Machine-learning estimates for possibly hypothetical materials (not calculations).

When orthorhombic Cd3AsI3 (space group Cmc2_1) is calculated with ML-r2SCAN+rVV10, the mean electron mass is 0.190 m_e.